Predictions of a model fitted to DFT

Task: estimate the ML-HSE06 hybrid DFT result for C14H18N2O5Rh (C2/c, #15).
Answer: estimated band gap 3.01 eV

Task: estimate the ML-r2SCAN meta-GGA result for Ga2VIn (P4/mmm, #123).
Answer: shear modulus 46.4 GPa

Task: estimate the ML-r2SCAN with HSE06's shift result for amorphous Si73Ti27 oxynitride with 50% N (remark: a learned potential made the glass; this method failed a lab check).
Answer: estimated Tauc gap 3.45 eV

Task: estimate the ML-r2SCAN+rVV10 result for the andalusite-structured Al2SiO5(001)–Al3Sc(111) interface (remark: this method failed a lab check).
Answer: work of separation 1.01 J/m²

Task: estimate the ML-HSE06 hybrid DFT result for a P vacancy defect (v_P) in BeSiB2P4 (I-4, #82) (remark: further charges may be stable).
Answer: transition level above valence band (+1/0) 0.88 eV

Q: What does ML-r2SCAN meta-GGA give for a Ta2Ni(110) slab (I4/mcm, #140)?
A: The work function is 3.95 eV.

Task: estimate the ML model of a dielectric-dependent hybrid + spin-orbit coupling result for a β-Al0.5In0.25Ga1.25O3/β-(AlxGa1−x)2O3 (x = 0.25) heterostructure grown on β-Al0.5Ga1.5O3(010) (remark: this method failed a lab check).
Answer: hole barrier from the first layer into the second 0.06 eV

Q: What does ML-r2SCAN+rVV10 give for CuAlCOI4 (P-1, #2)?
A: The hole mass is 3.23 m_e.

Task: estimate the ML-HSE06 + spin-orbit coupling result for a ZnxCd1−xSe (x = 0.625)/GaAs1−xSbx (x = 0.5625) heterostructure grown on InAs(001) (remark: this method failed a lab check).
Answer: electron barrier from the first layer into the second 0.02 eV

Q: What does ML-r2SCAN+rVV10 give for AlICl6 (R-3m, #166)?
A: The mean electron effective mass is 2.51 electron masses.

Q: What does ML-r2SCAN meta-GGA give for Li2ZnIn (P4/m, #83)?
A: The resistivity at 300 K is 10.7 μΩ cm.

Task: estimate the ML-r2SCAN meta-GGA result for PdIn2GeN4 (I-42m, #121).
Answer: electronic permittivity by r2SCAN 10.3